Rough figures, taken from calculations and perturbed at random

[approximate HSE] cubic Y2O3 (space group Ia-3, #206), Al-Zr pair (Al_{Y}–Zr_{Y}): charge-state transition level (0/+) referenced to the VBM = 5.44 eV